Approximate values from a learned model for real and hypothetical materials (not first-principles results)

With an ML model of a dielectric-dependent hybrid + spin-orbit coupling, we obtain for a NaSbO3/BaSn0.25Ti0.75O3 heterostructure, (001) orientation, at the in-plane lattice constant of Ba0.5Sr0.5TiO3 (remark: this method failed a lab check) a hole barrier from the first layer into the second of -0.66 eV.
With ML-r²SCAN, we obtain for InS (space group Imm2, orthorhombic) a shear modulus of 15.0 GPa.
Calculations on Al3B14Ir2W6 (space group P1, triclinic) with ML-r²SCAN yield a plasma frequency of 2.93 eV.
With ML-r²SCAN+rVV10, we obtain for SnW2O8 (space group P-31c, trigonal) a bulk modulus of 40.9 GPa.
With ML-r²SCAN+rVV10, we obtain for C16H16N2O4Se (space group C2/c, monoclinic) a mean electron effective mass of 6.7 electron masses.
Calculations on monolayer ZrNCl supported on Ag (111) with ML-r²SCAN+rVV10 with HSE06 band edges (remark: this method failed a lab check) yield an electron barrier of 0.12 eV.
With ML-r²SCAN, we obtain for SiO2-La2O3-Sc2O3 glass (molar ratio 83:9.9:7) (remark: a learned potential made the glass) a formation energy of -3.14 eV/atom.
Calculations on Li2TaNbO6 (space group R3m, rhombohedral) with ML-r²SCAN yield a predicted band gap of 3.77 eV.
With ML-r²SCAN, we obtain for Ba6Y2Al4O15 (space group P2/c, monoclinic) a hole mass of 7.1 m_e.
With ML-r²SCAN with HSE06 band edges, we obtain for a MgLa contact to AlGaN2 (0001) (remark: this method failed a lab check) an electron barrier of 0.84 eV.
With ML-r²SCAN, we obtain for a LaSi contact to GaP (110) an interface energy of -0.52 J/m².
Calculations on a Cr3Ge contact to H-terminated diamond (100) with ML-r²SCAN with HSE06 band edges (remark: this method failed a lab check) yield an electron barrier of 4.91 eV.
Calculations on Mn2IrO6 (space group P21/c, monoclinic) with ML-r²SCAN+U (remark: without LO-TO splitting) yield a highest zone-center phonon frequency of 718 cm⁻¹.
With ML-r²SCAN+rVV10, we obtain for a film of ScPd3 (111) on Ta3N5 (001), coincidence cell 2 (remark: this method failed a lab check) a work of separation of 2.38 J/m².
Calculations on crystalline Zr3WC4 on amorphous Al2O3 with ML-r²SCAN (remark: a learned potential made the glass; this method failed a lab check) yield an effective work function of 3.83 eV.
With ML-r²SCAN+rVV10, we obtain for the (11-20) surface of Tb10In3Ir3 (space group P-62m, hexagonal) a work function of 3.33 eV.
With ML-r²SCAN, we obtain for Hf3Zr21Ti8C24N8 (space group P-3m1) a shear modulus of 183 GPa.
Calculations on a film of Zr3Al3C5 (0001) on MoN (10-11), coincidence cell 3 with ML-r²SCAN+rVV10 (remark: this method failed a lab check) yield a work of separation of 3.38 J/m².
Calculations on NaCa2S2I (space group P6222, hexagonal) (T = 300 K) with ML-r²SCAN yield an isotopically pure lattice thermal conductivity of 1.93 W/(m K).
Calculations on Y2PdAuAl4 (space group Amm2, orthorhombic) with ML-r²SCAN yield a plasma frequency of 3.39 eV.
Calculations on Ca2Sn2O7 (space group Fd-3m, cubic) with ML-r²SCAN yield a mean linear thermal expansion at 300 K of 8.9 ppm/K.
Calculations on Cs2MoGaF6 (space group R-3m, rhombohedral) with ML-HSE06 yield a predicted band gap of 4.16 eV.
Calculations on a vacancy on the Se sublattice (V(Se)) in Cd2ZnSe3 (space group Cc, monoclinic) with ML-HSE06 (remark: further charges may be stable) yield a transition level above valence band (+1/0) of 1.09 eV.
With ML-r²SCAN+rVV10 with HSE06 band edges, we obtain for LiF (100)/AlTaO4 (010) a valence offset (film less substrate) of -3.12 eV.